ML-HSE06 predicts that CrCaPb2O6 [No. 1] has an electronic polarizability αe of 19.7 Å³ per formula unit.
ML-HSE06 predicts that Cd2ScCr3Se8 [No. 166] has an electronic polarizability αe of 54.3 Å³ per formula unit.
ML-HSE06 gives BaCu2O4 [I41/a] an electronic polarizability αe of 14.1 Å³ per formula unit.
ML-HSE06 predicts that Ca3Zn3P4O16 [No. 166] has an electronic polarizability αe of 28.8 Å³ per formula unit.
ML-HSE06 gives PtI2F8 [No. 2] an electronic polarizability αe of 17.5 Å³ per formula unit.
ML-r2SCAN predicts that HfMg8BiB9O25 [No. 67] has an electronic polarizability αe of 36.0 Å³ per formula unit.
ML-HSE06 predicts that Al4CuBi6O16 [No. 217] has an electronic polarizability αe of 50.7 Å³ per formula unit.
ML-HSE06 gives Al2TiO5 (aluminum titanate) [No. 2] an electronic polarizability αe of 8.7 Å³ per formula unit.